Surrogate-model predictions

CuAu-I ordered In₀.₅Ga₀.₅As, P-for-As substitution adjacent to an In-on-As antisite, ordered arrangement of the alloy atoms / surrogate HSE / E_b for In_As′ + P_As× → (In_As-P_As)′ (positive means attraction): 0.15 eV
HfSiO₄ (I4₁/amd), migration of the W interstitial, zircon-type, q=0 / ML-HSE / migration barrier: 1.29 eV
h-BN (P6₃/mmc), C interstitial adjacent to a La-for-B substitution / ML-predicted HSE / E_b for La_B× + Cᵢ× → (La_B-Cᵢ)× (positive means attraction): 1.69 eV
MgO, S-for-O substitution adjacent to a Be-for-Mg substitution / estimated HSE / E_b for Be_Mg× + S_O× → (Be_Mg-S_O)× (positive means attraction): 1.16 eV
ZnGaInO₄ (P2/m), La-for-Zn substitution adjacent to a Ca-for-In substitution, ordered arrangement of the alloy atoms / surrogate HSE (remark: shallow levels aren't counted) / (+1/0) charge transition level above the VBM: 0.22 eV
GaN, native Ga interstitial adjacent to a F-for-N substitution / estimated HSE / E_b for F_N× + Gaᵢ• + e⁻ → (F_N-Gaᵢ)× (positive means attraction): 1.93 eV
Si, substitutional C impurity adjacent to a substitutional Ag impurity / ML-estimated HSE (remark: shallow levels aren't counted) / (+1/0) charge transition level above the VBM: 0.11 eV
AlN, Mo-for-Al substitution adjacent to a Be-for-Al substitution / ML-HSE (remark: shallow levels aren't counted) / (+2/+1) charge transition level above the VBM: 1.5 eV
GaP, H interstitial adjacent to a Ge-for-Ga substitution / surrogate HSE (remark: shallow levels aren't counted) / (+2/0) charge transition level above the VBM: 0.68 eV
InP, Ga-for-In substitution adjacent to a Cd-for-In substitution / ML-estimated HSE / E_b for neutral pair from neutral constituents (positive means attraction): 0.01 eV
ZnSe, migration of the As interstitial, q=+1 / ML-predicted HSE / migration barrier: 0.64 eV
GaAs, P-for-Ga substitution adjacent to a Ge-for-Ga substitution / ML-estimated HSE (remark: shallow levels aren't counted) / (+2/+1) charge transition level above the VBM: 0.52 eV
sinoite (Si₂N₂O), Te-for-N substitution adjacent to a Ca-for-Si substitution / surrogate HSE / E_b for Fermi level in the middle of the gap (positive means attraction): 2.4 eV
zinc-blende ZnS, S vacancy adjacent to a Sn-for-Zn substitution / surrogate HSE / E_b for neutral pair from neutral constituents (positive means attraction): 1.69 eV
α-Al₂O₃, O vacancy adjacent to a Sc-for-Al substitution / ML-estimated HSE / E_b for Sc_Al′ + V_O′′ → (Sc_Al-V_O)′′′ (positive means attraction): 2.02 eV
cubic diamond (C), Ge–vacancy pair / estimated HSE / E_b for Ge_C× + V_C• → (Ge_C-V_C)• (positive means attraction): 5.86 eV
zircon (ZrSiO₄), O vacancy adjacent to a W-for-Zr substitution / ML-HSE / E_b for W_Zr•• + V_O× → (W_Zr-V_O)•• (positive means attraction): 1.26 eV
m-HfO₂, P-for-Hf substitution adjacent to a Cd-for-Hf substitution / estimated HSE (remark: shallow levels aren't counted) / (−3/−5) charge transition level above the VBM: 5.48 eV
rhombohedral LaAlO3 (R-3c), F on O's site next to Mo on La's site / ML-predicted HSE / E_b for F_O• + Mo_La× → (F_O-Mo_La)• (positive means attraction): 0.15 eV
alpha-quartz SiO₂, Li interstitial adjacent to a Cr interstitial / estimated HSE / E_b for Crᵢ•• + Liᵢ• → (Crᵢ-Liᵢ)••• (positive means attraction): -1.65 eV
monoclinic Ga₂O₃, Mn interstitial adjacent to a Zn-for-Ga substitution / ML-HSE (remark: shallow levels aren't counted) / (0/−1) charge transition level above the VBM: 4.04 eV
3C-SiC (F4̄3m), Y-for-Si substitution adjacent to a S-for-C substitution / ML-HSE / E_b for Fermi level in the middle of the gap (positive means attraction): 1.34 eV
Ge, Be interstitial adjacent to a substitutional N impurity / ML-predicted HSE / E_b for neutral pair from neutral constituents (positive means attraction): 1.98 eV
rutile GeO₂ (P4₂/mnm), O vacancy adjacent to a Be-for-Ge substitution / surrogate HSE (remark: shallow levels aren't counted) / (+2/+1) charge transition level above the VBM: 0.3 eV
ZnO, Sn-for-Zn substitution adjacent to a Fe-for-Zn substitution / ML-HSE (remark: shallow levels aren't counted) / (+3/+2) charge transition level above the VBM: 0.86 eV
CdTe, C interstitial adjacent to a Si-for-Cd substitution / ML-estimated HSE / E_b for Si_Cd•• + Cᵢ× → (Si_Cd-Cᵢ)•• (positive means attraction): 0.59 eV
2H-WSe₂, Nb-for-W substitution adjacent to a Mg-for-W substitution / ML-estimated HSE (remark: shallow levels aren't counted) / (−1/−2) charge transition level above the VBM: 0.88 eV
ordered Hf₀.₅Zr₀.₅O₂ (Pc), Ta-for-Hf substitution adjacent to a Cu-for-Zr substitution, ordered arrangement of the alloy atoms / surrogate HSE (remark: shallow levels aren't counted) / (−3/−4) charge transition level above the VBM: 5.4 eV
monoclinic ZrO₂, native O interstitial adjacent to a Cu interstitial / estimated HSE / E_b for Cuᵢ• + Oᵢ′′ → (Cuᵢ-Oᵢ)′ (positive means attraction): 0.78 eV
2H-MoS2 (P63/mmc), Be on Mo's site next to a vacancy of S / ML-predicted HSE (remark: shallow levels aren't counted) / (−1/−2) charge transition level above the VBM: 0.97 eV
bixbyite In₂O₃, N interstitial adjacent to an Y-for-In substitution / ML-estimated HSE / E_b for Y_In× + Nᵢ•• → (Y_In-Nᵢ)•• (positive means attraction): 0.21 eV
GaSb, P-for-Sb substitution adjacent to an Al-for-Ga substitution / ML-estimated HSE / E_b for neutral pair from neutral constituents (positive means attraction): 0.12 eV